Estimated by a model fitted to DFT

ScB12(110)/HfO2(010) (Pbca) by surrogate r2SCAN+rVV10 (remark: this method failed a lab check: work of separation) → work of separation per unit area 2.6 J m-2
Ir(111)/Ti-terminated Ti2SnC(0001) by surrogate r2SCAN+rVV10 (remark: this method has passed no lab check, and failed one on pairs that react) → interface separation energy 6.08 J m-2